These calculated values have been blurred a little, so none is exact.

If approximate r2SCAN is used for the Au host with Ag solute at T = 600 K, the resulting lowest site segregation energy ΔE_seg is 0.0 eV.
Estimated ideal work of separation (W_sep) for tetragonal BaNb₇O₉(001) on a zircon-type NbBO₄(110) substrate (remark: this method failed a lab check: work of separation) (approximate r2SCAN+rVV10): 0.58 J m-2.
The dopant energy at the interface relative to that in bulk Al₀.₂₅Ga₀.₇₅As obtained with approximate r2SCAN for substitutional N on the As site at the Al₀.₂₅Ga₀.₇₅As/GaAs(001) interface (sheet concentration of 1.56×10¹⁴ atoms/cm²) is -0.07 eV.
Note on Ga on a lattice site complexed with Fe at an interstitial site (Ga_Si–Feᵢ) in diamond cubic silicon (Fd3̄m, No. 227): transition level ε(+/0) measured from the VBM with approximate r2SCAN is about -0.30 eV.
For the segregation energy E_seg from the bulk for the Sb-doped a-Ti₀.₅₀(Si,Ge)0.50/Si₀.₅Ge₀.₅ interface (sample 12, dopant on Si site 6 of the film, next to 4 Ti, 1 Ge and 1 Si), the approximate r2SCAN (VASP, relaxed, force limit: 0.01) value is -0.88 eV.
Approximate r2SCAN+rVV10 with HSE06 band edges | BiTeCl on WSe2 (remark: unreliable, as it has next to no gap) | conduction-band edge of the top layer above that of the bottom layer | -2.02 eV
For Bi₂Se₃/SnSe₂ bilayer (remark: this method failed a lab check: barrier for holes), the valence-band edge of the bottom layer above that of the top layer at the approximate r2SCAN+rVV10 with HSE06 band edges level of theory is about -0.10 eV.
We report the approximate r2SCAN E_m in the (0 0 1) plane for Zr migration by the interstitial mechanism in YOF (R-3m, rhombohedral, charge +2, unpaired electrons: 2) (remark: In r2SCAN the search met a form with two or more host atoms on other elements' sites, 4.4 eV under the path's top; If the spin changes on the way, to 0 unpaired electrons, the barrier in r2SCAN could be as low as 4.44 eV; If the spin changes on the way, to 0 unpaired electrons, the barrier in HSE06 could be as low as 4.43 eV) as 4.6 eV.
Within approximate r2SCAN+rVV10 with HSE06 band edges, the valence-band edge of the film above that of the substrate for cubic SiC₂N₄(110) on orthorhombic Ca₂SnO₄(101) comes to about -0.12 eV.
Here the segregation energy per point defect for a Σ3(112) grain boundary in W with O in hole 1 is given by approximate HSE06 (Ansatz, on a learned potential's structure, mesh ang: 32) as about -2.18 eV.
The approximate HSE06 result for the E_b (positive if bound) for E_F at midgap of substitutional Cd on the Ga site complexed with substitutional O on the N site (Cd_Ga–O_N) in wurtzite gallium nitride is about 0.95 eV.
The table lists the approximate HSE06 metastable transition level ε(-/2-) measured from the VBM for substitutional Ca on the Ga site complexed with a Ga vacancy defect (Ca_Ga–Vac_Ga) in hexagonal gallium nitride (remark: the host may rearrange around Ca_Ga–v_Ga(-1); Ca_Ga–v_Ga can rearrange into a lower defect) as about 2.81 eV.
Modelling B on a lattice site complexed with a C vacancy (B_C–Vac_C) in cubic diamond (carbon) (remark: B_C–v_C(-3) may not be converged) with approximate HSE06, one finds that the transition level ε(2-/3-) measured down from the CBM is about -0.06 eV.
Method: approximate HSE06; property: E_b (positive if bound) for neutral pair from neutral constituents; structure: substitutional N on the O site complexed with substitutional Si on the Y site (N_O–Si_Y) in cubic yttrium oxide (Ia3̄, No. 206); value: about 3.51 eV.
Going by approximate r2SCAN, the migration energy along [0 0 1] for migration of the Cr interstitial in orthorhombic disilicon dinitride oxide (2+ charge state, unpaired electrons: 4) should be 0.37 eV.
Question: For B in place of Al, Ga or In at the interface of In0.5Al0.5P on In0.5Ga0.5P(001) (1.55×10¹⁴ per cm²), what is the relative energy (In site in bulk-like In₀.₅Al₀.₅P vs. main interface site) in approximate r2SCAN? Answer: 0.2 eV.
